Neural-network predictions

We ran ML-r2SCAN meta-GGA on the (100) surface of Sc9Be3Co8Cu3 [P4/mmm] and found that its surface energy per unit area is 1.81 J/m2.
We ran ML-r2SCAN+rVV10 with HSE06 band edges on a film of Ir (001) on CaO (110) and found that its n-type Schottky barrier is 2.49 eV.
When monolayer GaSe on Pd(100) is calculated with ML-r2SCAN+rVV10, the work per unit area to rigidly separate the interface is 1.25 J/m2.
When PdIr4 [Pnma] is calculated with ML-r2SCAN+rVV10, quasi-harmonic to first order, the mean linear thermal expansion coefficient at 300 K from r2SCAN is 7.1 10⁻⁶/K.